Properties predicted by machine learning for known or invented materials

formula, symmetry, theory, plasma frequency [eV]
Sr3WTe5, P2/m, ML-r2SCAN, 0.9
Ge2IrIn, P6_3/mmc, ML-r2SCAN, 4.9
ScPdSn2, R-3m, ML-r2SCAN, 4.1
MgRhCa2, Cmcm, ML-r2SCAN, 3.7
YScNb2Ge2, P4mm, ML-r2SCAN, 3.3
Ba2ZnRh, R3m, ML-r2SCAN+rVV10, 2.8
Fr3Ir2O8, R-3m, ML-r2SCAN, 0.4
HfFe4Si, P6_3mc, ML-r2SCAN, 2.4